# Learned estimates of DFT results (not calculations)

Rh (001) on CoSi (001) by ML-r2SCAN+rVV10 (remark: this method failed a lab check) → work of separation 4.8 J/m²